Output of a DFT surrogate for real and hypothetical materials.

Crystal; Space group; System; Method; Remark; Result
Y3Pu3As4Se2; P-3m1, trigonal; -; ML-r²SCAN; -; bulk resistivity at room temperature 53 uOhm cm
amorphous indium-arsenic-tellurium-selenium (10 at.% In, 19 at.% As, 7 at.% Te and 64 at.% Se); -; -; ML-r²SCAN+rVV10; a learned potential made the glass; Young's modulus E 18 GPa
MgBeSi2P4; I-4, tetragonal; -; ML-HSE06 with spin-orbit coupling where it matters, over all directions; -; average electron effective mass 0.4 m0
Ta4Nb2Cu9O24; Cmmm, orthorhombic; (1 3 3) facet; an ML model of the study of adsorption in HSE06+D4 (starting from r²SCAN+rVV10's structures); -; CO adsorption energy (HSE06+D4) -1.0 eV
BaSrBe4N4; P4/nbm, tetragonal; (1 1 0) facet; ML-r²SCAN+rVV10; -; surface energy 1.1 J/m²
HfAs2; Cmcm, orthorhombic; -; ML-r²SCAN, quasi-harmonic to first order; -; r²SCAN orientation-averaged coefficient of linear thermal expansion at 300 K 10 ppm/K
film of cubic CsBr(100) on cubic PbS(100); -; -; ML-r²SCAN+rVV10; this method failed a lab check; work of separation per unit area 0.3 J/m²
Al0.4375Ga0.5625As0.8125Sb0.1875/InGaAs (In content 81.25%) heterojunction, (110) orientation, at the in-plane lattice constant of In0.4375Al0.5625As0.4375P0.5625; -; -; ML-HSE06 + SOC; this method failed a lab check; valence band offset Ev(Al0.4375Ga0.5625As0.8125Sb0.1875) − Ev(In0.8125Ga0.1875As) -0.3 eV
AcBO2Te; Cmc21, orthorhombic; -; ML-r²SCAN; without LO-TO splitting; ω_max(Γ) 1507 1/cm
Co(0001)/MoN(10−11) stack; -; -; ML-r²SCAN+rVV10; this method failed a lab check; interface separation energy 3.6 J/m²
Cu with Se in solid solution (900 K); -; -; ML-r²SCAN; -; intergranular segregation free energy -0.8 eV
CsHf11Bi3; P-3m1; (10-10) surface; ML-r²SCAN+rVV10; -; surface energy 0.9 J/m²
tetragonal CaMoO4(001) deposited on orthorhombic InI(001), lattice match 2; -; -; ML-r²SCAN+rVV10 with HSE06 band edges; -; valence band offset Ev(CaMoO4) − Ev(InI) -3.7 eV
AlGaN2(10-10) contacted by Gd3Si5; -; -; ML-r²SCAN with HSE06 band edges; "this method failed a lab check; 4f levels left out"; electron Schottky barrier 1.6 eV
GaN(0001) contacted by PtBi2; -; -; ML-r²SCAN; -; γ_int 1.7 J/m²
Ca3MgAu6Ge4; Imm2; -; ML-r²SCAN; -; ΔEf -0.6 eV atom⁻¹